# Output of a DFT surrogate for known or invented materials (not first-principles results)

ML-HSE06+SOC run on In0.25Ga0.75Sb/In0.375Al0.625As0.625Sb0.375 interface, coherently strained to (001)-oriented GaSb (remark: this method failed a lab check) finished: CBM of the second layer relative to the first layer = 0.10 eV
ML-r²SCAN run on La7Zn (space group Fm-3m) finished: plasma frequency ω_p = 3.23 eV